Machine-learning estimates, not calculations

When the H_{i}–Mn_{i} pair in gallium monoarsenide is calculated with ML-estimated HSE06 (remark: shallow levels aren't counted), the (0/1+) CTL above the VBM is 0.63 eV.